| crystal | symmetry | case | method | remark | result |
|---|---|---|---|---|---|
| Ga2C | P-1 | - | ML-DFT-r2SCAN | - | predicted Eg 0.00 eV |
| BaCuPdF6 | C2 | at T = 300 K | ML-DFT-r2SCAN | - | κL (isotopically pure) 1.37 W/(m·K) |
| Y8Bi7Te9 | P3 | - | ML-DFT-HSE06 | - | predicted Eg 0.00 eV |
| AlBr2F | Immm | - | ML-r2SCAN+rVV10 | - | hole effective mass 1.22 m_0 |
| Cr2NbV3(PO4)6 | P1 | - | ML-r2SCAN+U | - | E_form -2.52 eV per atom |
| amorphous Al2O3–GeO2–B2O3–SiO2 (22.1 mol% Al2O3, 42.9 mol% GeO2, 20.7 mol% B2O3, 14.3 mol% SiO2) | - | - | ML-r2SCAN+rVV10 | a learned potential made the glass | E-modulus 61 GPa |
| monolayer phosphorene on Cd(0001) | - | - | ML-r2SCAN+rVV10 with HSE06 band edges | this method failed a lab check | n-type Schottky barrier height 0.28 eV |
| amorphous La56Si36Ti8 oxide | - | - | ML-DFT-HSE06 | a learned potential made the glass | predicted energy gap including band tails 5.15 eV |